Machine-learning estimates, not calculations

- P42/nmc ZrO2(100) on Fm-3m BaF2(110): surrogate r²SCAN+rVV10 work of separation 0.98 J/m²
- P4/mmm MnPt(001) on Fm-3m RbF(100): surrogate r²SCAN+rVV10 (remark: this method failed a lab check: work of separation) work of separation 0.57 J/m²